Estimated by a model fitted to DFT

We ran ML-HSE06 on N occupying one P site directly beside the In monovacancy in zinc-blende InP in F-43m and found that its binding energy for N_P(0) + v_In(-1) → N_P–v_In(-1) is 0.39 eV.
We ran ML-HSE06 on the nearest-neighbour configuration of interstitial Co and the As-on-Si substitution in silicon and found that its neutral complex dissociation energy is 0.22 eV.
We ran ML-HSE06 on Be at a Ga site next to a Ca_Zn substitution in crystalline InGaZnO4, with Ga and Zn ordered in rows and found that its binding energy (positive if they attract) (Fermi level at the valence band's top) is 0.47 eV.
We ran estimated HSE06 on Ca occupying one Zn site next to the Sn_Zn substitutional defect in wurtzite ZnO and found that its pair binding energy (Ca_Zn(0) + Sn_Zn(+1) → Ca_Zn–Sn_Zn(+1)) is 0.03 eV.
When Lu replacing a Si atom next to a N_C substitution in 4H-SiC in P63mc is calculated with ML-HSE06, the binding energy (positive if they attract) (Fermi level at the valence band's top) is 0.86 eV.
We ran ML-estimated HSE06 on Cd on Al's site next to Li on Al's site in wurtzite AlN and found that its binding energy (positive if they attract) (Fermi level at the conduction band's bottom) is -1.06 eV.
We ran estimated HSE06 on a Lu_Zr substitution paired with a Be atom at an interstitial site in Hf0.5Zr0.5O2 in hafnia's polar orthorhombic form, with Hf and Zr in alternate (001) planes and found that its pair binding energy (Lu_Zr(-1) + Be_i(0) → Lu_Zr–Be_i(-1)) is 0.2 eV.
We ran ML-predicted HSE06 on the Y_Cu substitutional defect directly beside the Be interstitial in cuprite Cu2O and found that its binding energy in the neutral charge state is -0.14 eV.
We ran ML-predicted HSE06 on Lu on Si's site next to Si on N's site in beta-Si3N4 and found that its association energy for Lu_Si(0) + Si_N(+2) → Lu_Si–Si_N(+2) is 3.54 eV.
When a complex of Mg in place of one Hf atom and W substituting for Hf in ferroelectric orthorhombic HfO2 is calculated with ML-estimated HSE06, the energy lowering upon pairing, Mg_Hf(-2) + W_Hf(-6) → Mg_Hf–W_Hf(-8) is -1.34 eV.
When the 1NN complex of an extra Fe atom between lattice sites with one Se atom in place of a host O atom in zircon (ZrSiO4) is calculated with surrogate HSE06, the energy lowering upon pairing, Se_O(+2) + Fe_i(+3) → Se_O–Fe_i(+5) is -1.39 eV.
When a nearest-neighbor pair of an extra, interstitial O atom and a Nb atom occupying an Al site in alpha-Al2O3 in R-3c is calculated with estimated HSE06, the binding energy (positive if they attract) (Nb_Al(+1) + O_i(-2) → Nb_Al–O_i(-1)) is 2.16 eV.
When an In vacancy beside substitutional Sc on the In sublattice in bixbyite In2O3 is calculated with ML-predicted HSE06, the binding energy for Sc_In(0) + v_In(-3) → Sc_In–v_In(-3) is 0.14 eV.
When P substituting for Si in the first coordination shell of one Li atom in an interstitial position in quartz (SiO2) in P3221 is calculated with ML-estimated HSE06, the binding energy (positive if they attract) (P_Si(+1) + Li_i(+1) → P_Si–Li_i(+2)) is -1.33 eV.
When a single K atom replacing C immediately neighbouring N on the C sublattice in cubic diamond (C) is calculated with surrogate HSE06, the equilibrium binding energy at the conduction band's bottom is 3.04 eV.
When the V_Ga defect as a nearest neighbour of substitutional F on the P site in zinc-blende GaP in F-43m is calculated with surrogate HSE06, the stabilization energy of the pair in F_P(+1) + v_Ga(-3) → F_P–v_Ga(-2) is 2.45 eV.
When the nearest-neighbour pair of substitutional Ge on the Zn site and Y occupying one Zn site in zinc-blende ZnSe is calculated with ML-estimated HSE06, the binding energy (positive if they attract) (Ge_Zn(+2) + Y_Zn(+1) → Ge_Zn–Y_Zn(+3)) is -0.58 eV.
When a vacancy left by a missing N atom adjacent to an extra Mn atom between lattice sites in hexagonal GaN is calculated with estimated HSE06, the association energy for v_N(0) + Mn_i(0) → v_N–Mn_i(0) is 2.13 eV.
When Hf on Ga's site next to Hf on Ga's site in zinc-blende GaAs in F-43m is calculated with ML-HSE06, the binding energy (positive if they attract) (Fermi level at the valence band's top) is -0.25 eV.
We ran ML-estimated HSE06 on a complex of one Li atom in an interstitial position and the Cr_i defect at nearest-neighbour separation in germanium and found that its binding energy (positive if they attract) (Cr_i(0) + Li_i(+1) → Cr_i–Li_i(+1)) is 0.41 eV.
We ran surrogate HSE06 on the C_Ga-Te_Sb pair in zinc-blende GaSb and found that its pair binding energy for a Fermi level at mid-gap is 0.23 eV.
We ran estimated HSE06 on a single Ni interstitial and the Mo_Ge substitutional defect side by side in alpha-quartz GeO2 and found that its binding energy with pair and constituents neutral is 0.45 eV.
We ran ML-predicted HSE06 on N occupying one O site in the first coordination shell of Mn occupying one Ti site in anatase (TiO2) and found that its pair binding energy (Mn_Ti(+1) + N_O(+7) → Mn_Ti–N_O(+8)) is -0.31 eV.
When the H_i-K_i complex in monoclinic ZrO2 is calculated with estimated HSE06, the binding energy (positive if they attract) (H_i(-1) + K_i(+1) → H_i–K_i(0)) is 0.5 eV.
We ran estimated HSE06 on Sc at a site normally held by Ga immediately neighbouring one Y atom in place of a host Ga atom in beta-Ga2O3 and found that its defect-pair binding energy for Sc_Ga(0) + Y_Ga(0) → Sc_Ga–Y_Ga(0) is 0.05 eV.
When the nearest-neighbour configuration of the Re_Zn substitutional defect and the Ti_Zn substitutional defect in ZnTe in F-43m is calculated with ML-estimated HSE06, the reaction energy gain for Re_Zn(-1) + Ti_Zn(0) → Re_Zn–Ti_Zn(-1) is 0.17 eV.
When C on S's site next to Sn on W's site in 2H-WS2 is calculated with surrogate HSE06, the binding energy (positive if they attract) (between neutral defects) is 0.23 eV.
We ran estimated HSE06 on the nearest-neighbour pair of the Mg_Sn substitutional defect and one Si atom in place of a host Sn atom in rutile SnO2 and found that its binding energy with pair and constituents neutral is 0.93 eV.
We ran estimated HSE06 on F on O's site next to interstitial Fe in hexagonal La2O3 and found that its complex binding energy for total charge -3 is 0.6 eV.
We ran ML-predicted HSE06 on Mg on the B site paired with the B vacancy in hexagonal BN and found that its pair binding energy at total charge -3 is 0.4 eV.
When a Nb_Cd substitution next to interstitial C in cubic CdTe is calculated with ML-HSE06, the pair binding energy (Nb_Cd(0) + C_i(0) → Nb_Cd–C_i(0)) is 0.55 eV.
We ran ML-predicted hybrid DFT (HSE06) on niobium incorporated on the molybdenum sublattice paired with vanadium at an interstitial site in 2H-MoS2 in P6_3/mmc, hexagonal and found that its binding energy (positive if they attract) (between neutral defects) is 1.82 eV.